1. intermetallic Nb6RuIn (space group Immm, #71), (011) face: ML-DFT (r2SCAN) work function 4.02 eV